CsRbAu4P2 in #119 / ML-r2SCAN+rVV10 / m_e*[001] 1.2 m₀